Approximate values: calculated results with some random noise added.

Our approximate hybrid DFT (HSE06) estimate of the binding energy (positive if they attract) (between neutral defects) for a pair made of substitutional Sn on the Ga site and an In monovacancy in GaInO4Zn (P2/m, an ordered alloy) (remark: Sn_Ga–v_In(0) can rearrange into a lower defect; Sn_Ga–v_In can rearrange into a lower defect; the host may rearrange around v_In(0)) is about 1.37 eV.
In approximate hybrid DFT (HSE06), the migration barrier (within the (0 0 1) plane) associated with Zn_{i} diffusion in 4H-CSi (P63mc, charge state +2) is 1.5 eV.
The table lists the approximate DFT (r2SCAN) shift of the band offsets (In0.5Al0.5As less In0.5Ga0.5As) for the In0.5Al0.5As/In0.5Ga0.5As(001) heterostructure with an interfacial As atom replaced by N (0.72×10¹⁴ per cm²) as 0.0 eV.
[approximate DFT (r2SCAN)] The energy relative to the main interface site (in place of N, in the first atomic layer of In0.25Ga0.75N) for the In0.25Ga0.75N/GaN(0001) heterostructure with an interfacial N atom replaced by Se (2.85×10¹⁴ per cm²) is about 0.03 eV.
We consider a pair made of substitutional F on the O site and an In monovacancy in bixbyite In2O3, for which the approximate hybrid DFT (HSE06) binding energy (positive if they attract) (between neutral defects) is 1.87 eV.
Note on a PbO/Sb2Te2Se van der Waals heterostructure: electron barrier from the lower sheet into the upper with approximate r2SCAN+rVV10 with HSE06 band edges is 2.4 eV.
In the case of N on C's site next to interstitial H in 4H-SiC (P63mc), the metastable transition level below conduction band (+1/0) from approximate hybrid DFT (HSE06) is 3.0 eV.
Checked the approximate HSE06 + spin-orbit coupling hole barrier from the first layer into the second for the junction between In0.25Al0.3125Ga0.4375As and Al0.125Ga0.875As0.8125Sb0.1875 on GaAs0.625Sb0.375(001) and got about -0.24 eV.
The short answer is that the approximate r2SCAN+rVV10 with HSE06 band edges hole barrier from the lower sheet into the upper for In2Se3-up on SnSe (remark: unreliable, as it has next to no gap; this method failed a lab check: barrier for holes) is about 1.72 eV.
For reference, the approximate r2SCAN+rVV10 with HSE06 band edges electron barrier for Pt2Si(112)/Si3Ge(112) [diamond structure (110)] (remark: this method failed a lab check: a barrier's change between two metals on one substrate) is 0.05 eV.
Property: electron barrier from the lower sheet into the upper; system: a PtS2/Mo0.75W0.25S2 van der Waals heterostructure; approximate r2SCAN+rVV10 with HSE06 band edges value: -0.2 eV.
[approximate r2SCAN+rVV10 with HSE06 band edges] The valence offset (film less substrate) for Pnma GdScO3(001) on Pm-3m KNiF3(110) (remark: 4f levels left out) is 0.9 eV.
Question: For a pair made of As at a substitutional site and As at a substitutional site in C (Fd-3m), what is the metastable transition level above valence band (+2/+1) in approximate DFT (r2SCAN)? Answer: about 3.1 eV.
[approximate r2SCAN+rVV10 with HSE06 band edges] The conduction offset (film less substrate) for ScAlN2(110) [wurtzite (10-10)] on a NaLuS2(0001) substrate is about 0.1 eV.
This section concerns a pair made of substitutional Cl on the Se site and H at an interstitial site in 2H-Se2W (P63/mmc), whose transition level below conduction band (0/-1) in approximate hybrid DFT (HSE06) is 0.17 eV.
For Gd2O3(110) on a BaSrTi2O6(100) [perovskite (110)] substrate (remark: 4f levels left out), we find the approximate r2SCAN+rVV10 with HSE06 band edges valence offset (film less substrate) to be about 0.17 eV.
We consider the Al0.25Ga0.75As/GaAs(001) heterojunction with an interfacial F interstitial (1.56×10¹⁴ per cm²), for which the approximate DFT (r2SCAN) segregation energy (from the interior of GaAs) is about -0.6 eV.
The hole barrier obtained with approximate r2SCAN with HSE06 band edges for Re on top of GaAs(110) (remark: this method failed a lab check: a barrier's change between two contacts on one III–V crystal; this method failed a lab check: a barrier's change between two nitrides or other such compounds on Si or Ge) is 0.72 eV.
